# Properties predicted by machine learning for possibly hypothetical materials (not calculations)

With ML-r2SCAN+rVV10, we obtain for Rb3La3SnTe2S6 in P21 a bulk modulus K of 29.8 GPa.
Calculations on Ca5Y3S8 in R-3m with ML-r2SCAN+rVV10 yield a bulk modulus K of 78 GPa.